# ML estimates for known or invented materials (not simulated directly)

Formula  Space group  Case  Functional  Site-exchange energy for two neighboring atoms [eV]
lithium platinum telluride (Li4Pt2Te)  Fd-3m  Pt–Li antisite pair, charge: 0  ML-DFT (r2SCAN)  1.71
Al5Si3N  P63/mmc  Si–N antisite pair, charge: 0  ML-DFT (r2SCAN)  2.27
Cu2MgAl3PS5  P-4  Al–P antisite pair, charge: 0  ML-r2SCAN+rVV10  4.33
EuVO2(SeO3)2  P-1  V–Se antisite pair, charge: 0  ML-DFT (r2SCAN)  1.33
Ni-Pd-Zn compound Ni2Pd3Zn  Cmmm  Zn–Pd antisite pair, charge: 0  ML-DFT (r2SCAN)  0.26
lithium niobium bismuth oxide (Li3NbBi6O13)  R-3  O–Nb antisite pair, charge: 0  ML-DFT (r2SCAN)  6.77
acetamide (C2H5NO)  R3c  N–C antisite pair, charge: 0  ML-DFT (r2SCAN)  0.70
HfNi2Sn2  P4/nmm  Sn and Ni on each other's sites, charge: 0  ML-DFT (r2SCAN)  1.76
CuAl2-type iron distannide  -  Fe–Sn antisite pair, charge: 0  ML-DFT (r2SCAN)  2.79
Fe-In compound Fe3In  P63/mmc  Fe–In antisite pair, charge: 0  ML-DFT (r2SCAN)  1.39
silver platinum gallium oxide (AgPtGa2O4)  P-6m2  Ag–Pt antisite pair, charge: 0  ML-DFT (r2SCAN)  0.55
Hf6Ge2N6O7  Cmcm  N and O on each other's sites, charge: 0  ML-DFT (r2SCAN)  0.39
Ba-Ca-Ag compound Ba2CaAg2  P4/mbm  Ba–Ca antisite pair, charge: 0  ML-DFT (r2SCAN)  0.07
Cr-In compound CrIn  Pm-3m  In–Cr antisite pair, charge: 0  ML-DFT (r2SCAN)  0.99
BaYMn2S5  P4/mmm  Y and Ba on each other's sites, charge: 0  ML-r2SCAN+rVV10  1.86
Ce-Pd-Al compound CePd2Al2  P4/nmm  Ce–Pd antisite pair, charge: 0  ML-DFT (r2SCAN)  2.60
ordered Ga0.25Al0.75Sb  P-43m  Al–Ga antisite pair, charge: 0  ML-r2SCAN+rVV10  -0.05
LaInSb2  P4/mmm  La and In on each other's sites, charge: 0  ML-r2SCAN+rVV10  0.79
indium iron oxide (In3Fe5O12)  Ia-3d  Fe–In antisite pair, charge: 0  ML-DFT (r2SCAN)  1.31
scandium molybdenum nitride (ScMoN3)  C2/m  Sc–Mo antisite pair, charge: 0  ML-DFT (r2SCAN)  2.44
Sc-Co-Zn compound Sc6Co2Zn  Immm  Sc–Co antisite pair, charge: 0  ML-DFT (r2SCAN)  2.20
Ca8Zn4Si3O18  P3  Si–Zn antisite pair, charge: 0  ML-DFT (r2SCAN)  1.54
lithium protactinium titanium selenide (Li3Pa2TiSe6)  C2/m  Ti–Li antisite pair, charge: 0  ML-DFT (r2SCAN)  0.68
C16H16N2O3  P-1  H–N antisite pair, charge: 0  ML-DFT (r2SCAN)  1.17